Estimated by a model fitted to DFT

1. C, interstitial Be carrying total charge +2, diamond-cubic: ML-HSE06 migration barrier 1.34 eV
2. MoS2 (space group P63/mmc), Ni migration by the interstitial mechanism, bulk 2H, charge +2: ML-estimated r2SCAN long-range migration barrier 1.08 eV
3. BN (space group F-43m), empty B lattice site immediately neighbouring a single Li atom replacing B: surrogate HSE06 charge-neutral pair binding energy 2.43 eV
4. rutile GeO2, Fe(Ge) diffusing via V(Ge) with charge 0: ML-r2SCAN diffusion barrier 2.99 eV
5. 4H-silicon carbide, vanadium at the Si position next to vanadium at the Si position: ML-HSE06 (remark: shallow levels aren't counted) transition level above valence band (-1/-2) 2.59 eV
6. monoclinic HfO2 (space group P21/c), Sc occupying one Hf site paired with Re substituting for Hf at nearest-neighbour distance: ML-predicted HSE06 (remark: shallow levels aren't counted) ε(+1/0) − E_V 2.8 eV
7. ZrO2, interstitial Pt [+4], monoclinic: ML-r2SCAN energy barrier for diffusion (excluding formation) 3.5 eV
8. HfZrO4 (space group Pc), Si_Zr substitutional defect in the first coordination shell of the F-on-O substitution, an ordered alloy: ML-estimated HSE06 energy released by the reaction F_O(-1) + Si_Zr(-2) + 2 e⁻ → F_O–Si_Zr(-5) 1.1 eV
9. MgO (space group Fm-3m), +4 state of Ge_int, rock-salt: surrogate HSE06 migration energy 2.37 eV
10. SiGe, ordered as zinc blende (the real alloy is random), P on Si's site next to interstitial N: ML-predicted HSE06 (remark: shallow levels aren't counted) thermodynamic +1/0 level above the valence band 0.09 eV
11. crystalline InGaZnO4, with Ga and Zn ordered in rows, lanthanum replacing a zinc atom paired with silicon at an oxygen site: ML-predicted HSE06 binding energy when E_F lies at mid-gap -0.34 eV
12. β-Si3N4, Se-on-N substitution with interstitial O as its nearest neighbour: ML-predicted HSE06 neutral binding energy 3.57 eV